ML estimates (not simulated directly).

[ML-r2SCAN+U] ordered MnGe0.0625Si0.9375O3 [P1]: splitting between the top valence band and the next same-spin band = 0.026 eV
[ML-r2SCAN+rVV10] Be3Cl6H6LiNp [Pccm]: splitting between the top valence band and the next same-spin band = 0.001 eV
[ML-r²SCAN] Ba2NiO6S [I4/mmm]: splitting between the top valence band and the next same-spin band = 0.020 eV
[ML-r2SCAN+rVV10] Cl6Fr2GdK [Fm-3m]: splitting between the top valence band and the next same-spin band = 0.000 eV
[ML-r2SCAN+U] Fe2GeO24P6Ti3 [P1]: splitting between the top valence band and the next same-spin band = 0.248 eV
[ML-r²SCAN] Ag2VAlO4 [P2/m]: splitting between the top valence band and the next same-spin band = 0.088 eV
[ML-r²SCAN] Ba3Gd2IrO9 [P-3m1]: splitting between the top valence band and the next same-spin band = 0.021 eV
[ML-r²SCAN] Ba3Cu2Fe2O5Se2 [I4/mmm]: splitting between the top valence band and the next same-spin band = 0.000 eV
[ML-r2SCAN+U] NiAsF5 [C2/c]: splitting between the top valence band and the next same-spin band = 0.100 eV
[ML-r2SCAN+rVV10] Cl15Mn3Rb4RhSb4Se6 [P1]: splitting between the top valence band and the next same-spin band = 0.105 eV
[ML-r²SCAN] K6Mn11Ni14O40 [I4/mcm]: splitting between the top valence band and the next same-spin band = 0.003 eV
[ML-r2SCAN+U] As3CoF3O12V2 [C2/c]: splitting between the top valence band and the next same-spin band = 0.009 eV
[ML-r²SCAN] Ag2Ba2CaCuF14 [C2/c]: splitting between the top valence band and the next same-spin band = 0.001 eV
[ML-r2SCAN+rVV10] BrGdS [P21/c]: splitting between the top valence band and the next same-spin band = 0.016 eV
[ML-r2SCAN+U] CrF6InSn [R3m]: splitting between the top valence band and the next same-spin band = 0.444 eV
[ML-r²SCAN] CrRbS2Se2Zr [P2/m]: splitting between the top valence band and the next same-spin band = 0.046 eV
[ML-r²SCAN] Cu2O11Sr2Tb2Ti2 [P4/mmm]: splitting between the top valence band and the next same-spin band = 0.003 eV
[ML-r2SCAN+rVV10] Bi2K2S6U [C2/m]: splitting between the top valence band and the next same-spin band = 0.037 eV
[ML-r²SCAN] Bi15GdO24 [C2]: splitting between the top valence band and the next same-spin band = 0.025 eV
[ML-r²SCAN] CuLi2O8W2 [P-1]: splitting between the top valence band and the next same-spin band = 0.362 eV
[ML-r2SCAN+rVV10] C26H20FeN10O4Se2 [P-1]: splitting between the top valence band and the next same-spin band = 0.709 eV
[ML-r2SCAN+U] Cl6MgMn2 [P42/mnm]: splitting between the top valence band and the next same-spin band = 0.002 eV
[ML-r2SCAN+U] Cr2NiO8Sr [Pm]: splitting between the top valence band and the next same-spin band = 0.091 eV
[ML-r2SCAN+U] AgFeO14P2Re2 [P3m1]: splitting between the top valence band and the next same-spin band = 0.000 eV